Estimates, from a fitted model

# ML-estimated fundamental gap [eV]; ML-estimated Debye temperature [K]; ML-estimated compression modulus [GPa]
BaGa3AgO6 = 3.2 334 100
MoS1.7Se0.3 = 1.8 305 55
Hg0.96Ba0.04Cl (I4/mmm) = 3.4 119 19
TlHo2Br5 = 2.9 133 25
SrB3 = 1.4 655 120
NaAsSnSe3 = 1.7 174 22
KSmSnS4 = 2.5 207 27
LiNb0.8Ta0.2O3 = 3.9 515 120
MgC0.92Ge0.08N2 = 4.8 512 90
ordered Cs0.5Rb0.5Cl (Fm-3m, no. 225) = 8.1 154 16
Cu2CdSnS3Se (Cm, no. 8) = 1.3 250 64
Cs2Ta4Se11 = 0.68 138 25
Ga1.45Sb0.55Se0.3 = 0.67 246 52
Cs0.16Rb0.84SnI3 = 1.6 115 13
Sr8.007Bi7.949Se19.2Ge2.043S4.8 = 0.80 199 42
Ba5Zn3O8 = 4.1 309 90
CsSmSnSe4 (P2_12_12_1, no. 19) = 2.0 151 19
Eu3GdSe6 = 1.0 207 65
Ba2TaAlO6 (Fm-3m) = 4.6 484 170
AuIr0.95V0.05S2 = 1.5 214 120
Ba2Bi0.5As1.5Se5 = 1.2 190 33
ZnNiTe2 (I-42d, no. 122) = 0.46 202 50
Ge0.59OSi0.41Sr3 = 0.76 302 53
CuNi(CO)4 = 2.4 315 43
Sb8Br2O11 = 2.9 221 29
La0.6Lu1.4MnS4 (I-43d) = 1.8 265 73
SiAu2H18C6F4 = 4.1 196 10
Ba3Nd(BO3)3 = 5.6 348 79
InCl3 = 5.1 166 13
Al0.8In0.2As (P6_3mc, no. 186) = 2.2 341 72
Mg5Ta2Ti2Ge3O17 = 3.0 497 120
CaGd2Ti3O10 = 3.5 546 180